Surrogate-model predictions

MnPd (110)/Ga₂AsP (100) [zincblende (110)] interface / ML-r2SCAN+rVV10 (remark: this method failed a lab check: work of separation) / work of separation 1.98 J/m²
Pm-3m YMg(111) on P-3m1 CaMg2Bi2(10-11) / ML-r2SCAN+rVV10 (remark: this method failed a lab check: work of separation) / work of separation 1.31 J/m²
I4/mmm TiH2(112) on Fm-3m ZrB12(100) / ML-r2SCAN+rVV10 / work of separation 3.11 J/m²
bcc W (110)/Sn (101) interface / ML-r2SCAN+rVV10 / work of separation 2.97 J/m²
Ba(110) on W2B(101) (CuAl2 structure) / ML-r2SCAN+rVV10 (remark: this method has passed no lab check, and failed one on pairs that react) / work of separation 2.21 J/m²
TiTe₂ (0001)/Mg (101̄0) interface / ML-r2SCAN+rVV10 / work of separation 0.83 J/m²
CoSn₂ (110)/Mo₂N (100) interface / ML-r2SCAN+rVV10 / work of separation 2.4 J/m²
LuMg (100)/ZrNi₃ (0001) interface / ML-r2SCAN+rVV10 / work of separation 3.42 J/m²
Pm-3m Ba3SnO(100) on P-3m1 Sb2Te(0001) / ML-r2SCAN+rVV10 / work of separation 1.29 J/m²
ZnF₂ (100)/cubic C (100) interface / ML-r2SCAN+rVV10 / work of separation 1.65 J/m²
Nb₆C₅ (021)/TiAl (001) interface / ML-r2SCAN+rVV10 / work of separation 4.69 J/m²
V₈N (100)/Ti₅Se₄ (100) interface / ML-r2SCAN+rVV10 / work of separation 2.34 J/m²
Cu₂GeTe₃ (121)/Cu₂HgSiTe₄ (110) interface / ML-r2SCAN+rVV10 (remark: this method failed a lab check: work of separation) / work of separation 0.79 J/m²
Ti₄O₅ (100)/Pd₃Sn (100) interface / ML-r2SCAN+rVV10 / work of separation 2.98 J/m²
RuAl (110)/YMg (100) interface / ML-r2SCAN+rVV10 / work of separation 3.2 J/m²
Ho (101̄0)/NiSi (011) interface / ML-r2SCAN+rVV10 / work of separation 3.92 J/m²